formula & symmetry & functional & ε$_{2}$^inter(1.25 eV) \\
\hline
Au$_{8}$Ga$_{3}$Ge$_{3}$In$_{2}$Y$_{4}$ & P$\bar{4}$m2 & ML-r2SCAN & 22.3 \\
Ba$_{9}$In$_{4}$Ru$_{2}$Zr$_{3}$ & C2/m & ML-r2SCAN & 21.3 \\
Rh$_{2}$S$_{2}$Sr & P2$_{1}$/m & ML-r2SCAN+rVV10 & 19.3 \\
CaIn$_{2}$MgZn & P2$_{1}$/m & ML-r2SCAN & 24.2 \\
AgS$_{5}$Y$_{6}$ & C2/m & ML-r2SCAN & 29.0 \\
GaPt$_{2}$Zn & P4/mmm & ML-r2SCAN & 12.1 \\
CuPdSb & F$\bar{4}$3m & ML-r2SCAN & 3.22 \\
Al$_{2}$GaNi$_{8}$ & I$\bar{4}$m2 & ML-r2SCAN & 36.5 \\
YIrSi & P-6m2 & ML-r2SCAN & 23.4 \\
AlCa$_{2}$Ge$_{2}$ & P4/mbm & ML-r2SCAN & 17.5 \\
Sr2Zn6As3 & P-62m & ML-r2SCAN & 6.3 \\
IrSc$_{5}$Zn$_{4}$ & P4/mmm & ML-r2SCAN & 14.7 \\
HfPt$_{2}$Sn & Fm$\bar{3}$m & ML-r2SCAN & 28.1 \\
Hf$_{2}$In$_{2}$SrYZr$_{2}$ & R$\bar{3}$m & ML-r2SCAN & 30.4 \\
AuSbTi$_{6}$ & Pm$\bar{3}$ & ML-r2SCAN & 50.6 \\
GaPt$_{3}$V$_{4}$Y$_{2}$ & P$\bar{4}$m2 & ML-r2SCAN & 31.3 \\
AgGa$_{5}$Y$_{3}$ & P$\bar{6}$2m & ML-r2SCAN & 28.0 \\
Au$_{2}$Ga$_{10}$GdSi$_{2}$ & P$\bar{3}$m1 & ML-r2SCAN & 47.5 \\
Au$_{4}$Pd$_{5}$Zn & P4/mmm & ML-r2SCAN & 24.4 \\
Zn7V5 & Immm & ML-r2SCAN & 25.7 \\
Au$_{2}$La$_{10}$Mg$_{20}$Pt$_{5}$Zn$_{3}$ & I4mm & ML-r2SCAN & 34.8 \\
Mn2SiOs2 & Cmmm & ML-r2SCAN & 27.9 \\
MnRh$_{2}$Sc & Fm$\bar{3}$m & ML-r2SCAN & 29.5 \\
Zr3PdPt2ZnMg2 & Amm2 & ML-r2SCAN & 24.3 \\